Estimates, from a fitted model

# ML-estimated Vickers hardness [GPa]
VMg2Bi2 1.7
Mn0.1Pb0.9O 2.1
Sr0.05Ba0.95F2 1.3
AlScHo 3.0
Pd5ZnSb 3.2
BaSi12 (Fm-3m) 8
SrGd2SiGe2O10 7.2
CeSi0.2Ge1.8Cu2 (I4/mmm) 4.3
Pt0.2Rh0.8 1.0
CdSn 0.41
Ta0.99Re0.01 1.2
Y3B2 4.0
Hf0.85Zr0.15B2 20
Ce0.7Y0.3Te1.85 2.0
HfTi4C5 28
Ag5H2Mo2O12P 2.4
AgSn4 0.8
Ga5La3O12 10
YScGe 4.5
Ta0.2W0.8 5.8
MgN6 1.8
AgSbTe 1.6
Tm2SrTe4 1.9
SrNd2O4 6.0